Estimated by a model fitted to DFT

## P6/mmm AlB2(0001) on I4/mcm Fe2B(001)
ML-estimated r²SCAN+rVV10 results
work of separation: 4.46 J/m²

## Ca2Sn(100) (Pnma)/GaN(10-10) (P63mc) stack
ML-estimated r²SCAN+rVV10 results
work of separation: 1.69 J/m²

## Pnma IrSi(101) on Fm-3m Rh(100)
ML-estimated r²SCAN+rVV10 results
work of separation: 4.55 J/m²

## ZrGeTe4(010) (Cmc21)/LaTaO4(100) (P21/c) stack
ML-estimated r²SCAN+rVV10 results
work of separation: 0.33 J/m²

## P-3m1 BaMg2P2(0001) on Pm-3m LaAlO3(110)
ML-estimated r²SCAN+rVV10 results
work of separation: 1.09 J/m²

## Ti(0001)/corundum-structured In2O3(01−12) interface
ML-estimated r²SCAN+rVV10 results
remark: this method failed a lab check: a work of adhesion's change between two substrates
work of separation: 4.98 J/m²

## Ti8C5(01-12) (R-3m)/LuNiSb(100) (F-43m) stack
ML-estimated r²SCAN+rVV10 results
remark: this method failed a lab check: work of separation
work of separation: 2.42 J/m²

## Fe3Al2Si4(010) (Cmcm)/ZnAl2S4(110) (Fd-3m) stack
ML-estimated r²SCAN+rVV10 results
remark: this method failed a lab check: work of separation
work of separation: 1.51 J/m²

## CaTiO3(100) (Pnma)/LaTaO4(001) (P21/c) stack
ML-estimated r²SCAN+rVV10 results
work of separation: 1.32 J/m²

## TaN(10-10) (P-6m2)/V2MoO8(010) (Cmm2) stack
ML-estimated r²SCAN+rVV10 results
remark: this method failed a lab check: work of separation
work of separation: 1.66 J/m²

## ThRh3(110) (Pm-3m)/HoHg(110) (Pm-3m) stack
ML-estimated r²SCAN+rVV10 results
work of separation: 3.66 J/m²

## TiTc(100) (Pm-3m)/Rh2P(100) (Fm-3m) stack
ML-estimated r²SCAN+rVV10 results
work of separation: 4.9 J/m²

## Ibam Ba2ZnAs2(110) on I-42d CuAlSe2(101)
ML-estimated r²SCAN+rVV10 results
work of separation: 0.86 J/m²

## Rb2Se(110) (Fm-3m)/NaCl(110) (Fm-3m) stack
ML-estimated r²SCAN+rVV10 results
work of separation: 0.55 J/m²

## Pnma NiSi(001) on P42/mnm SnO2(110)
ML-estimated r²SCAN+rVV10 results
remark: this method failed a lab check: work of separation
work of separation: 2.25 J/m²

## Co2MnSi(110) (Fm-3m)/LaOF(001) (P4/nmm) stack
ML-estimated r²SCAN+rVV10 results
remark: this method failed a lab check: work of separation
work of separation: 0.87 J/m²

## BaGeF6(11-20) (R-3m)/Bi2Se3(0001) (R-3m) stack
ML-estimated r²SCAN+rVV10 results
work of separation: 0.17 J/m²

## Bi2SiO5(100) (Cmc21)/GaN(11-20) (P63mc) stack
ML-estimated r²SCAN+rVV10 results
work of separation: 2.67 J/m²

## TiRu(111) (Pm-3m)/SiTe2(01-11) (P-3m1) stack
ML-estimated r²SCAN+rVV10 results
work of separation: 3.68 J/m²

## I4/mmm WSi2(001) on P63/mmc Ti2AlC(0001)
ML-estimated r²SCAN+rVV10 results
work of separation: 4.84 J/m²

## P63mc GaN(11-20) on R-3 CaPtF6(01-12)
ML-estimated r²SCAN+rVV10 results
work of separation: 1 J/m²

## SrTl(111) (Pm-3m)/Rh(111) (Fm-3m) stack
ML-estimated r²SCAN+rVV10 results
work of separation: 2.84 J/m²

## HfO2(010) (Pbca)/GeAsSe(001) (Pnna) stack
ML-estimated r²SCAN+rVV10 results
work of separation: 0.49 J/m²

## I-4 Zr3Te(100) on P4/nmm ZrSiS(001)
ML-estimated r²SCAN+rVV10 results
work of separation: 1.76 J/m²